Surrogate-model predictions

{"compound": "I41/amd Mo2N(001)/Cmcm YGe(001) interface", "method": "ML-r²SCAN+rVV10", "work of separation [J/m2]": 2.28}
{"compound": "I4/mmm SrGa4(101)/P4/nmm LaSF(001) interface", "method": "ML-r²SCAN+rVV10", "remark": "this method failed a lab check: work of separation", "work of separation [J/m2]": 0.75}
{"compound": "P42/mnm MoO2(001)/Pnma BaCl2(100) interface", "method": "ML-r²SCAN+rVV10", "remark": "this method failed a lab check: work of separation", "work of separation [J/m2]": 0.75}
{"compound": "P-421m AgYTe2(001)/P2/c ScNbO4(010) interface", "method": "ML-r²SCAN+rVV10", "work of separation [J/m2]": 0.61}
{"compound": "P6/mmm ScB2(10-11) on F-43m AlP(110)", "method": "ML-r²SCAN+rVV10", "remark": "this method failed a lab check: work of separation", "work of separation [J/m2]": 1.77}
{"compound": "I4/mmm TaNi2(001) on Cmcm Pd3S(001)", "method": "ML-r²SCAN+rVV10", "work of separation [J/m2]": 4.09}
{"compound": "Fm-3m Th(100) on R-3 ZnTiO3(0001)", "method": "ML-r²SCAN+rVV10", "remark": "this method failed a lab check: work of separation", "work of separation [J/m2]": 2.26}
{"compound": "Pm-3m LaCd(110)/P-6m2 NbN(10-10) interface", "method": "ML-r²SCAN+rVV10", "work of separation [J/m2]": 2.46}
{"compound": "Pm-3n Nb3Sn(111) on Fd-3m MgCu2(111)", "method": "ML-r²SCAN+rVV10", "work of separation [J/m2]": 3.08}
{"compound": "Fm-3m Al(100)/Pm-3m ScPd3(110) interface", "method": "ML-r²SCAN+rVV10", "work of separation [J/m2]": 4.16}
{"compound": "P-62m TaN(11-20)/Fddd SrN6(001) interface", "method": "ML-r²SCAN+rVV10", "remark": "this method failed a lab check: work of separation", "work of separation [J/m2]": 0.59}
{"compound": "Pm-3n V3Sb(111)/Pm-3m YAg(111) interface", "method": "ML-r²SCAN+rVV10", "work of separation [J/m2]": 2.66}
{"compound": "P-4m2 AlGaAs2(112) [zincblende (110)]/P4/nmm LaOF(100) interface", "method": "ML-r²SCAN+rVV10", "work of separation [J/m2]": 1.55}
{"compound": "P21/m TaSe3(10-1)/P63/mmc MoTe2(0001) interface", "method": "ML-r²SCAN+rVV10", "remark": "this method failed a lab check: work of separation", "work of separation [J/m2]": 0.25}
{"compound": "Sn(100) on NiSi2(110) (fluorite structure)", "method": "ML-r²SCAN+rVV10", "remark": "this method has passed no lab check, and failed one on pairs that react", "work of separation [J/m2]": 1.29}
{"compound": "I4/m Nb5Se4(100)/R3m GeTe(11-20) interface", "method": "ML-r²SCAN+rVV10", "remark": "this method failed a lab check: work of separation", "work of separation [J/m2]": 0.27}
{"compound": "F-43m InSb(111)A/P-3m1 CaMg2Bi2(0001) interface", "method": "ML-r²SCAN+rVV10", "work of separation [J/m2]": 0.89}
{"compound": "P63/mmc Be(0001)/P63/mmc Os(10-11) interface", "method": "ML-r²SCAN+rVV10", "work of separation [J/m2]": 5.29}
{"compound": "Im-3m Li(110)/Pm-3m SrZrO3(100) interface", "method": "ML-r²SCAN+rVV10", "remark": "this method failed a lab check: work of separation", "work of separation [J/m2]": 1.08}
{"compound": "P-3m1 CaMg2Bi2(0001)/Fddd RuAl2(001) interface", "method": "ML-r²SCAN+rVV10", "work of separation [J/m2]": 1.53}
{"compound": "R-3 NaBiO3(0001) on R-3m SnSb2Te4(0001)", "method": "ML-r²SCAN+rVV10", "work of separation [J/m2]": 0.3}
{"compound": "P63/mmc Co(0001)/P4/nmm HfSiS(001) interface", "method": "ML-r²SCAN+rVV10", "work of separation [J/m2]": 1.69}
{"compound": "I4/mmm Pt2Si(100)/I-42d AgGaSe2(110) interface", "method": "ML-r²SCAN+rVV10", "remark": "this method failed a lab check: work of separation", "work of separation [J/m2]": 1.27}
{"compound": "P4132 Ta3Al2C(110) on Fm-3m K2Te(110)", "method": "ML-r²SCAN+rVV10", "remark": "this method failed a lab check: work of separation", "work of separation [J/m2]": 0.99}
{"compound": "F-43m ScPdSb(110)/F-43m ScNiSb(110) interface", "method": "ML-r²SCAN+rVV10", "work of separation [J/m2]": 3.25}
{"compound": "P-3m1 MgCl2(0001)/Pna21 BeSiN2(100) interface", "method": "ML-r²SCAN+rVV10", "work of separation [J/m2]": 0.32}
{"compound": "Cr(110) on a Ta-terminated CuAl2-type Ta2B(001) substrate", "method": "ML-r²SCAN+rVV10", "remark": "this method has passed no lab check, and failed one on pairs that react", "work of separation [J/m2]": 4.62}
{"compound": "Fd-3m HfW2(110)/Pm-3m NdHg(110) interface", "method": "ML-r²SCAN+rVV10", "work of separation [J/m2]": 3.24}
{"compound": "Fm-3m Pt(111) on P-31c Ti3O(10-11)", "method": "ML-r²SCAN+rVV10", "work of separation [J/m2]": 5.94}
{"compound": "Fd-3m YRh2(110)/Pnna GeAsSe(001) interface", "method": "ML-r²SCAN+rVV10", "remark": "this method failed a lab check: work of separation", "work of separation [J/m2]": 1.98}
{"compound": "Pm-3m Ti3AlN(100) on I4/mmm NbGa3(112)", "method": "ML-r²SCAN+rVV10", "work of separation [J/m2]": 2.82}
{"compound": "Fm-3m TiN(100) on I41/amd LuPO4(110)", "method": "ML-r²SCAN+rVV10", "remark": "this method failed a lab check: work of separation", "work of separation [J/m2]": 0.82}